Estimated by a model fitted to DFT

## R-3m CdCl2(0001) on R-3c GaF3(01-12)
ML-r2SCAN+rVV10 results
work of separation W$_{sep}$: 0.15 J m⁻²

## MoTe$_2$(001) [P2$_1$/m]/PbTiO$_3$(100) [P4mm] stack
ML-r2SCAN+rVV10 results
remark: this method failed a lab check: work of separation
work of separation W$_{sep}$: 0.37 J m⁻²

## I4/mmm Tb2O2Te(103) on Fm-3m PbF2(110)
ML-r2SCAN+rVV10 results
work of separation W$_{sep}$: 1.04 J m⁻²

## P-4m2 HgCdTe2(100) [zincblende (110)] on P2/c InNbO4(110)
ML-r2SCAN+rVV10 results
work of separation W$_{sep}$: 0.58 J m⁻²

## HfS$_3$(001) [P2$_1$/m]/Sr$_2$Sn(100) [Pnma] stack
ML-r2SCAN+rVV10 results
work of separation W$_{sep}$: 1.06 J m⁻²

## TiN(100) [Fm$\bar{3}$m]/YSb(100) [Fm$\bar{3}$m] stack
ML-r2SCAN+rVV10 results
work of separation W$_{sep}$: 1 J m⁻²

## InP(110) [F$\bar{4}$3m]/TiS$_3$(10$\bar{1}$) [P2$_1$/m] stack
ML-r2SCAN+rVV10 results
work of separation W$_{sep}$: 0.49 J m⁻²

## LiTa$_3$O$_8$(110) [C2/c]/TbN(100) [Fm$\bar{3}$m] stack
ML-r2SCAN+rVV10 results
work of separation W$_{sep}$: 0.96 J m⁻²

## TiSi$_2$(001) [Fddd]/SiC$_2$N$_4$(111) [Pn$\bar{3}$m] stack
ML-r2SCAN+rVV10 results
remark: this method failed a lab check: work of separation
work of separation W$_{sep}$: 1.45 J m⁻²

## TiRu(100) [Pm$\bar{3}$m]/YB$_2$(10$\bar{1}$1) [P6/mmm] stack
ML-r2SCAN+rVV10 results
work of separation W$_{sep}$: 4.04 J m⁻²

## I4/mmm HfH2(101) on I-4 Cu2ZnSnS4(100)
ML-r2SCAN+rVV10 results
remark: this method failed a lab check: work of separation
work of separation W$_{sep}$: 1.74 J m⁻²

## I4/mmm TiH2(112) on Fm-3m HfN(100)
ML-r2SCAN+rVV10 results
work of separation W$_{sep}$: 1.92 J m⁻²

## TiPtGe(110) [F$\bar{4}$3m]/CuInSe$_2$(110) [I$\bar{4}$2d] stack
ML-r2SCAN+rVV10 results
work of separation W$_{sep}$: 2.04 J m⁻²

## VFeSb(100) [F$\bar{4}$3m]/HgF$_2$(100) [Fm$\bar{3}$m] stack
ML-r2SCAN+rVV10 results
work of separation W$_{sep}$: 3.44 J m⁻²

## Zr$_2$Ni(101) [I4/mcm]/CdP$_2$(100) [Pna2$_1$] stack
ML-r2SCAN+rVV10 results
remark: this method failed a lab check: work of separation
work of separation W$_{sep}$: 2.84 J m⁻²

## P-3m1 SiTe2(01-11) on Fm-3m Co2MnSi(110)
ML-r2SCAN+rVV10 results
work of separation W$_{sep}$: 1.83 J m⁻²

## MoN(10$\bar{1}$0) [P6$_3$mc]/Re(0001) [P6$_3$/mmc] stack
ML-r2SCAN+rVV10 results
work of separation W$_{sep}$: 4.17 J m⁻²

## TiRe(100) [Pm$\bar{3}$m]/BaNiF$_6$(11$\bar{2}$0) [R$\bar{3}$m] stack
ML-r2SCAN+rVV10 results
remark: this method failed a lab check: work of separation
work of separation W$_{sep}$: 5.02 J m⁻²

## TiC(100) [Fm$\bar{3}$m]/FeNi$_3$(111) [Pm$\bar{3}$m] stack
ML-r2SCAN+rVV10 results
work of separation W$_{sep}$: 3.38 J m⁻²

## Cu(111) [Fm$\bar{3}$m]/RuAl(111) [Pm$\bar{3}$m] stack
ML-r2SCAN+rVV10 results
work of separation W$_{sep}$: 3.82 J m⁻²

## WC(11$\bar{2}$0) [P$\bar{6}$m2]/Al(100) [Fm$\bar{3}$m] stack
ML-r2SCAN+rVV10 results
work of separation W$_{sep}$: 3.72 J m⁻²

## Na(110)–C-terminated antiperovskite-type Ti$_3$AlC(001) interface
ML-r2SCAN+rVV10 results
remark: this method has passed no lab check, and failed one on pairs that react
work of separation W$_{sep}$: 0.94 J m⁻²

## TiB$_2$(10$\bar{1}$2) [P6/mmm]/ZnCr$_2$O$_4$(100) [Fd$\bar{3}$m] stack
ML-r2SCAN+rVV10 results
remark: this method failed a lab check: work of separation
work of separation W$_{sep}$: 4 J m⁻²

## RbTbS$_2$(10$\bar{1}$4) [R$\bar{3}$m]/SrAgP(10$\bar{1}$0) [P6$_3$/mmc] stack
ML-r2SCAN+rVV10 results
work of separation W$_{sep}$: 0.7 J m⁻²

## Im-3m Li(110) on P42/mnm TaO2(110)
ML-r2SCAN+rVV10 results
work of separation W$_{sep}$: 1.76 J m⁻²

## Nb$_2$Se(100) [C2/m]/Pd(100) [Fm$\bar{3}$m] stack
ML-r2SCAN+rVV10 results
work of separation W$_{sep}$: 3.21 J m⁻²

## Pb(100) [Fm$\bar{3}$m]/SrSn(001) [Cmcm] stack
ML-r2SCAN+rVV10 results
work of separation W$_{sep}$: 1.02 J m⁻²

## CuCl(110) [F$\bar{4}$3m]/P(010) [Cmce] stack
ML-r2SCAN+rVV10 results
work of separation W$_{sep}$: 0.56 J m⁻²

## Cmcm YGe3(010) on Pm-3m LaSn3(110)
ML-r2SCAN+rVV10 results
work of separation W$_{sep}$: 1.66 J m⁻²

## NbN(10$\bar{1}$1) [P$\bar{6}$m2]/LaPb$_3$(110) [Pm$\bar{3}$m] stack
ML-r2SCAN+rVV10 results
work of separation W$_{sep}$: 2.17 J m⁻²

## Fm-3m Al(100) on Cmcm YGe(001)
ML-r2SCAN+rVV10 results
work of separation W$_{sep}$: 1.64 J m⁻²

## Pm-3m VIr3(111) on Cmcm ScGe2(010)
ML-r2SCAN+rVV10 results
work of separation W$_{sep}$: 3.85 J m⁻²